These notes report only estimates from a machine-learned model of what the named methods would give, not calculations or measurements. Some random noise has been added.

The short answer is that the ML-r2SCAN relaxed separation work for the Bi(0001)/B-type pentoxide-type Nb2O5(111) stack with 2.0e14 atoms/cm² of O between the layers (remark: not checked against measurements) is 0.1 J/m2.
Q: What is the ML-HSE06 binding energy (neutral pair relative to its separate neutral parts, positive if bound) for the first-neighbour pair formed by one Ag atom in an interstitial position and a single Te atom replacing Si in silicon? A: 0.13 eV.
The table lists the ML-r2SCAN work of separation (relaxed separated slabs minus the joined interface, per unit area, with the impurity on its preferred side) for the RuAl(110)/ReB2(11-20) (rhenium diboride structure) interface with 9.4 atoms of Cl per square nanometre (remark: not checked against measurements) as 0.7 J/m2.
As for the W(110)/Ti5Si3(10-10) (Mn5Si3 structure) interface after the addition of 13.2 O atoms per square nanometre (remark: not checked against measurements), the relaxed film-substrate work of separation with ML-r2SCAN comes out at about 1.05 J/m².
The ML-HSE06 result for the binding energy (cost of moving the two defects far apart, all species neutral) of an extra O atom between lattice sites and the O_S substitutional defect side by side in bulk 2H-MoS2 is 0.2 eV.
Our ML-r2SCAN estimate of the work of separation (relaxed separated slabs minus the joined interface, per unit area, with the impurity on its preferred side) for the Ti(0001)-on-orthorhombic perovskite-type LaScO3(010) interface carrying Mg at 12.2 atoms per nm² (remark: not checked against measurements) is 1.9 J/m2.
Within the ML-HSE06 approximation, the pairing energy (isolated neutral defects minus neutral pair, positive if bound) for Ge containing substitutional H on the Ge site and one Sn atom in place of a host Ge atom as nearest neighbours takes the value 0.80 eV.
Note on the complex formed when the S_i defect joins a vacancy with one Ge on neighbouring lattice sites in silicon: capture energy (drop in energy on adding one neutral interstitial to the neutral cluster) with ML-HSE06 is 5.0 eV.
At the ML-HSE06 level, the association energy (energy released on pairing, with all species neutral) for C occupying one Te site immediately neighbouring substitutional As on the Te site in zinc-blende ZnTe is about -0.15 eV.
